A fitted model's guesses for real and hypothetical materials (not calculations).

Ba3RhIn (space group Pm) / ML-r2SCAN meta-GGA / ε_2^inter(1 eV) 21
AuHf4N2Sn (space group P-6m2) / ML-r2SCAN meta-GGA / interconnect figure of merit ρλ 17 ×10⁻¹⁶ Ω m²